Surrogate-model predictions

surrogate hybrid DFT (HSE06) run on alpha-GaN, H_i–Cu_Ga pair (remark: shallow levels aren't counted) finished: (0/-) charge transition level above the VBM = 1.01 eV
ML-predicted hybrid DFT (HSE06) run on bixbyite In2O3 (No. 206), I_O–C_O pair finished: E_bind ((C_O-I_O)^5+ from C_O^4+ + I_O^+, positive = bound) = -1 eV
estimated hybrid DFT (HSE06) run on wurtzite ZnO (No. 186), Cu_i–Cu_Zn pair finished: E_bind ((Cu_Zn-Cu_i)^2+ from Cu_Zn^0 + Cu_i^2+, positive = bound) = 0.44 eV
ML-hybrid DFT (HSE06) run on monoclinic HfO2 (No. 14), Hf_O–Ba_Hf pair (remark: shallow levels aren't counted) finished: (4+/2+) charge transition level above the VBM = 2.59 eV
ML-predicted hybrid DFT (HSE06) run on monoclinic ZrO2 (No. 14), F_i–As_Zr pair finished: E_bind (neutral pair from neutral constituents, positive = bound) = 2.68 eV
ML-predicted hybrid DFT (HSE06) run on zinc blende ZnSe (No. 216), diffusion of interstitial W, charge state +2 finished: migration barrier = 1.1 eV
ML-hybrid DFT (HSE06) run on rutile SnO2 (No. 136), P_Sn–In_Sn pair finished: E_bind ((In_Sn-P_Sn)^0 from In_Sn^- + P_Sn^+, positive = bound) = 0.68 eV
ML-estimated hybrid DFT (HSE06) run on zinc blende GaAs (No. 216), Na_Ga–La_Ga pair (remark: shallow levels aren't counted) finished: (0/-) charge transition level above the VBM = 0.26 eV
ML-predicted hybrid DFT (HSE06) run on rutile GeO2 (P42/mnm), Ca on Ge's site next to interstitial F finished: E_bind (Fermi level in the middle of the gap, positive = bound) = 0.26 eV
ML-hybrid DFT (HSE06) run on theta-Al2O3, Sn_Al–Ca_Al pair finished: E_bind (neutral pair from neutral constituents, positive = bound) = 4.97 eV
estimated hybrid DFT (HSE06) run on α-quartz SiO2 (No. 154), Ca_Si–As_Si pair finished: E_bind ((As_Si-Ca_Si)^+ from As_Si^+ + Ca_Si^0, positive = bound) = 1.08 eV
ML-estimated hybrid DFT (HSE06) run on cubic Y2O3, P_O–F_O pair (remark: shallow levels aren't counted) finished: (0/2-) charge transition level below the CBM = 0.37 eV
surrogate DFT (r2SCAN) run on 3C-SiC (No. 216), diffusion of C-site Bi via C vacancies, charge state +2 finished: migration barrier = 7.05 eV
surrogate hybrid DFT (HSE06) run on zinc-blende InP (F-43m), Mg on In's site next to interstitial In finished: E_bind ((Mg_In-In_i)^0 from Mg_In^- + In_i^+, positive = bound) = 0.67 eV
estimated hybrid DFT (HSE06) run on beta-Ga2O3 (C2/m), Ca on Ga's site next to Mo on Ga's site finished: E_bind (Fermi level at the host's own trapped hole's level, positive = bound) = 0.57 eV
ML-estimated hybrid DFT (HSE06) run on BN (F-43m), Zr on B's site next to interstitial F (remark: shallow levels aren't counted) finished: (-/2-) charge transition level below the CBM = 0.1 eV
ML-hybrid DFT (HSE06) run on zinc blende BAs (No. 216), diffusion of interstitial Br, charge state +3 finished: migration barrier = 2.4 eV
estimated hybrid DFT (HSE06) run on zinc blende GaSb (No. 216), Hf_Ga–Ga_Sb pair finished: E_bind (neutral pair from neutral constituents, positive = bound) = 1.25 eV
estimated hybrid DFT (HSE06) run on tungstenite (WS2) (No. 194), Re_W–Ga_W pair (remark: shallow levels aren't counted) finished: (0/-) charge transition level below the CBM = 1.44 eV
estimated hybrid DFT (HSE06) run on periclase (MgO), Ti_Mg–Nb_Mg pair finished: E_bind ((Nb_Mg-Ti_Mg)^- from Nb_Mg^0 + Ti_Mg^0 + e⁻, positive = bound) = 0.61 eV
ML-estimated hybrid DFT (HSE06) run on zinc blende SiGe, Be_i–V_Ge pair, modeled as an ordered alloy finished: E_bind ((V_Ge-Be_i)^2- from V_Ge^2- + Be_i^0, positive = bound) = 2.28 eV
ML-estimated hybrid DFT (HSE06) run on CuAu-type InGaAs2, Sr_Ga–Cl_As pair, modeled as an ordered alloy finished: E_bind ((Cl_As-Sr_Ga)^+ from Cl_As^2+ + Sr_Ga^-, positive = bound) = 1.25 eV
ML-predicted hybrid DFT (HSE06) run on zinc blende ZnTe, V_Zn–Fe_Zn pair finished: E_bind (neutral pair from neutral constituents, positive = bound) = 0.31 eV
estimated hybrid DFT (HSE06) run on HfZrO4 (No. 7), Zn_Hf–Ti_Hf pair, modeled as an ordered alloy (remark: shallow levels aren't counted) finished: (3+/2+) charge transition level above the VBM = 0.33 eV
surrogate hybrid DFT (HSE06) run on cubic Sc2O3 (Ia-3), Mg on Sc's site next to a vacancy of Sc finished: E_bind ((Mg_Sc-V_Sc)^- from Mg_Sc^- + V_Sc^0, positive = bound) = 0.29 eV
ML-predicted hybrid DFT (HSE06) run on zinc blende GaP (No. 216), H_i–Al_Ga pair finished: E_bind (Fermi level at the conduction band minimum, positive = bound) = 0.25 eV
surrogate hybrid DFT (HSE06) run on diamond cubic Si (Fd-3m), interstitial Be next to interstitial N (remark: shallow levels aren't counted) finished: (+/-) charge transition level above the VBM = 1.03 eV
ML-estimated hybrid DFT (HSE06) run on wurtzite AlN (P63mc), interstitial Li next to interstitial Ni (remark: shallow levels aren't counted) finished: (3+/2+) charge transition level above the VBM = 0.61 eV
estimated hybrid DFT (HSE06) run on cubic CdTe, Na_Cd–Br_Te pair finished: E_bind (Fermi level in the middle of the gap, positive = bound) = 0.74 eV
ML-estimated hybrid DFT (HSE06) run on hexagonal La2O3, Cu_La–Be_La pair finished: E_bind ((Be_La-Cu_La)^3- from Be_La^- + Cu_La^2-, positive = bound) = 0.19 eV
estimated hybrid DFT (HSE06) run on rhombohedral perovskite LaAlO3, H_i–Ti_Al pair (remark: shallow levels aren't counted) finished: (2+/0) charge transition level above the VBM = 3.8 eV
ML-estimated hybrid DFT (HSE06) run on 2H-MoS2 (P63/mmc), Nb on Mo's site next to Ti on Mo's site (remark: shallow levels aren't counted) finished: (2-/3-) charge transition level above the VBM = 1.14 eV